Surrogate-model predictions for real and hypothetical materials:

[ML-r²SCAN+rVV10] TiP3N6 (C2): me* = 3 m_0
[ML-r2SCAN meta-GGA] K2Ti4O9 (P-3c1): me* = 5 m_0
[ML-r²SCAN+U] CsRbWF6 (P-31c): me* = 26 m_0
[ML-r2SCAN meta-GGA] Pr2VSb2PO12 (I-4): me* = 5 m_0
[ML-r²SCAN+U+rVV10] Ba2SiOF6 (C2/m): me* = 0.5 m_0
[ML-r²SCAN+U] BSb3(PO4)6 (R3): me* = 0.7 m_0
[ML-r²SCAN+rVV10] SrMnGe3Te4Se5 (Pna21): me* = 1.4 m_0
[ML-r²SCAN+rVV10] Cs2ZnS4 (C2/m): me* = 1.0 m_0
[ML-r²SCAN+rVV10] LaTi2AlTl6SeO9 (C2/m): me* = 0.5 m_0
[ML-r2SCAN meta-GGA] Rb2BrClF8 (Immm): me* = 6 m_0
[ML-r²SCAN+rVV10] C18H10FeN4 (P-1): me* = 6 m_0
[ML-r²SCAN+U+rVV10] Tl2CoCl4 (P21/m): me* = 16 m_0